Rough figures, taken from calculations and perturbed at random

HfO2 (space group Pca21), F on O's site next to Sr on Hf's site by approximate HSE06 hybrid DFT => binding energy (positive if they attract) (between neutral defects) 5.11 eV